Neutral V(Cr) in Al2Cr5Ga2Si2W2 (No. 215) (Cr-rich) was studied in ML-r2SCAN, where its formation energy equals 0.77 eV.
Within ML-r2SCAN+rVV10 with HSE06 band edges, yttrium disilicate (110) covered by titanium (0001) is found to have an electron barrier of 1.58 eV.
SnTe2Se6 (No. 12) was studied in ML-r2SCAN, where its predicted band gap equals 0.36 eV.
Within ML-r2SCAN, crystalline Ag3W/a-ZrO2, interfacial oxygen 4.5 nm⁻² (remark: a learned potential made the glass) is found to have a unrelaxed work of separation of 2.64 J/m².
Within ML-r2SCAN+rVV10, the (0001) surface of LiHfMg5Zr2O5 (P-3m1) is found to have a work function of 2.80 eV.
Within ML-HSE06, C8H4BrN2OTl (No. 2) is found to have a predicted band gap of 2.91 eV.
B-terminated vanadium diboride (0001) covered by platinum (001) was studied in ML-r2SCAN+rVV10 (remark: this method failed a lab check), where its work of separation equals 4.39 J/m².
Li2TiGeO4 (Pc) was studied in ML-r2SCAN+U (remark: without LO-TO splitting), where its highest zone-center phonon equals 782 cm-1.
Within ML-r2SCAN, HfTa (No. 221) is found to have a resistivity at 300 K of 27.1 μΩ cm.
Within ML-r2SCAN, Al2Ir2YCa (No. 164) is found to have a predicted band gap of 0.00 eV.
Within ML-r2SCAN, a dilute Bi dopant in Ir (No. 194) is found to have a heat of solution from its element of 3.11 eV.
Within ML-r2SCAN, AuCd/a-Al2O3, interfacial oxygen 4.5 nm⁻² (remark: a learned potential made the glass) is found to have a unrelaxed work of separation of 2.74 J/m².